{"formula": "As1 Br1 Ca3 S4", "sg": "P63mc, #186", "xc": "ML-r2SCAN shifted to the HSE06 gap", "η_max of an ideal 0.5 μm thick solar cell (direct transitions only) [%]": 0.9}
{"formula": "Al1 La4 Zn1", "sg": "C2/m, #12", "xc": "ML-r2SCAN meta-GGA", "unscreened intraband plasma energy [eV]": 3.28}
{"formula": "B1 Cl1 Ge1 N2", "sg": "P21, #4", "xc": "ML-r2SCAN+rVV10", "estimated volume deformation potential of the minimum direct band gap [eV]": -1.53}
{"formula": "Au1 B1 La4", "sg": "Pmmm, #47", "xc": "ML-r2SCAN meta-GGA", "imaginary part of the dielectric constant due to interband transitions at 3 eV": 8.0}
{"formula": "Zr2Au3", "sg": "P4/nmm", "xc": "ML-r2SCAN+rVV10", "net magnetic moment μ [μ_B/atom]": 0.000}
{"formula": "YPt3Cu9", "sg": "C2/m", "xc": "ML-r2SCAN meta-GGA", "lowest free-carrier plasma energy [eV]": 4.06}
{"formula": "N3 Ni2 Si2 Y3", "sg": "I4/mmm, #139", "xc": "ML-r2SCAN meta-GGA", "second-order elastic constant C66 [GPa]": 118.9}
{"formula": "antiperovskite Nd3TlN", "case": "neutral N monovacancy (V_N)", "xc": "ML-r2SCAN meta-GGA", "remark": "4f moments left out", "change in total cell magnetization due to one vacancy [Bohr magnetons]": -0.001}
{"formula": "Ag2 Fe1 N2 Na1 O8", "sg": "P-3, #147", "xc": "ML-r2SCAN+U and HSE06", "sub-bandgap reflectance": 0.085}
{"formula": "O6 Os1 Rb4", "sg": "R-3c, #167", "xc": "ML-r2SCAN shifted to the HSE06 gap", "ordinary refractive index at 589 nm": 2.19}
{"formula": "C17H12FNO", "sg": "P-1, #2", "xc": "ML-r2SCAN with spin–orbit coupling", "valence-band spin splitting Δ_v [meV]": 0.00}
{"formula": "Zn4In7BiTe8Se8", "sg": "P1", "xc": "ML-r2SCAN+rVV10 and r2SCAN", "polaronic binding energy of a hole [meV]": 19.8}
{"formula": "Bi24 O41 P2", "sg": "P222, #16", "xc": "ML-r2SCAN shifted to the HSE06 gap with spin–orbit coupling", "real refractive index (589 nm)": 2.50}
{"formula": "C1 N1 Ti6", "sg": "P-31c, #163", "xc": "ML-r2SCAN meta-GGA", "wavelength of the reflectance dip [nm]": 489}
{"formula": "KBe2AcF8", "sg": "I-4m2", "xc": "ML-r2SCAN meta-GGA", "electron density-of-states effective mass [m0]": 0.58}
{"formula": "F8 Rb2 Zn3", "sg": "C2/m, #12", "xc": "ML-HSE06 hybrid DFT", "estimated smallest direct band-gap energy E_g,dir [eV]": 6.62}